Estimates from a network trained on simulations for known or invented materials.

1. Tm3PbC [Pm-3m]: ML-r2SCAN electron-phonon resistivity at 300 K 32.3 μΩ·cm
2. NiAlRhO4 [Imma], T = 300 K: ML-r2SCAN isotopically pure lattice thermal conductivity 50 W m⁻¹ K⁻¹